Learned estimates of DFT results for real and hypothetical materials.

## Ca2RuGe2 (space group C2/m, no. 12)
ML-r²SCAN+rVV10 results
predicted energy gap: 0.00 eV

## MgZnSe2 (space group P3m1, no. 156), Li(Mg) defect, in the growth that favours it most
ML-r²SCAN+rVV10 with HSE06 band edges results
remark: further charges may be stable
defect formation energy E^f for a mid-gap Fermi level: 0.11 eV

## ZnNi4O5 (space group C2/m, no. 12), (31-1) surface
ML-r²SCAN+U results
ionization energy: 5.07 eV

## V2CoPt3 (space group Cmmm, no. 65), (201) surface
ML-r2SCAN results
surface energy: 2.24 J m-2

## Mg2Si2SbP3 (space group C2, no. 5), S(Sb) defect
an ML model of the study of a defect (r²SCAN, against HSE06's band edges) results
remark: further charges may be stable
formation energy of the defect with the Fermi level at mid-gap, under growth conditions that favour it: 1.27 eV

## AuFeP (space group P213, no. 198)
ML-r²SCAN+rVV10 results
shear modulus G: 42.2 GPa

## interface of In0.125Ga0.875As0.25Sb0.75 with Cd0.75Mg0.25S0.5Se0.5, coherently strained to (001)-oriented In0.875Al0.125As
ML-HSE06+SOC results
remark: this method failed a lab check
VBO (first layer relative to the second layer): 1.75 eV

## ZnB2O4 (space group C2/c, no. 15), (110) surface
ML-r²SCAN+U+rVV10 results
ionization energy: 7.62 eV

## silicon yttrium oxynitride glass (Y/(Si+Y) = 0.22, N/(N+O) = 0.14)
an ML model of a learned potential results
volumetric mass density: 3.01 g cm⁻³

## InN(10-10)/AlGaN2(100) [wurtzite (11-20)] stack
ML-r²SCAN+rVV10 with HSE06 band edges results
VBO (film relative to the substrate): 0.87 eV

## Ba6Ra3LaNi2O12 (space group C2/m)
ML-r2SCAN results
compression modulus: 74 GPa

## MnMoAl2 (space group P4/mmm, no. 123), (110) surface
ML-r2SCAN results
surface energy: 1.86 J m-2

## U8Co3RuSe4 (space group R-3m, no. 166), neutral V(Se) defect, Se-rich
ML-r²SCAN+rVV10 results
defect formation energy: 4.31 eV

## NiB(010) with an Al(110) overlayer
ML-r²SCAN+rVV10 results
remark: this method failed a lab check
work of separation: 2.61 J m-2

## Ag4ICl8 (space group C2/m, no. 12), (11-1) surface
ML-r²SCAN+rVV10 results
surface energy: 0.21 J m-2

## interface of β-Al0.5In0.5GaO3 with β-(Al0.75In0.25)2O3, coherently strained to (010)-oriented β-In0.25Ga1.75O3
an ML model of a dielectric-dependent hybrid+SOC results
remark: this method failed a lab check
CBO (second layer relative to the first layer): 0.89 eV